{"formula": "CoFeF6", "sg": "P-1", "case": "(010) surface, from the bulk band edges", "xc": "ML-HSE06", "ionization potential [eV]": 11.06}
{"formula": "BiY3Ba2O8", "sg": "Ima2", "xc": "ML-r²SCAN+U", "bulk modulus [GPa]": 103}
{"formula": "1L BiOI on a Sn(100) electrode", "xc": "ML-r²SCAN+rVV10 with HSE06 band edges", "remark": "this method failed a lab check", "electron barrier [eV]": -0.34}
{"formula": "barylite-2O Be2BaSi2O7", "xc": "ML-r²SCANh", "formation energy [eV/atom]": -3.18}
{"formula": "1L SnS on a VSe2 electrode", "xc": "ML-r²SCAN+rVV10", "unrelaxed work of separation [J/m²]": 0.37}
{"formula": "monolayer MoS2 on W(111)", "xc": "ML-r²SCAN+rVV10", "unrelaxed work of separation [J/m²]": 2.20}
{"formula": "interface between Ni(001) and ThH2-structured Pt2Si(101)", "xc": "ML-r²SCAN+rVV10", "remark": "this method failed a lab check", "work of separation [J/m²]": 3.43}
{"formula": "As2PdSe5", "sg": "R-3m", "xc": "ML-r²SCAN+rVV10", "predicted band gap [eV]": 0.00}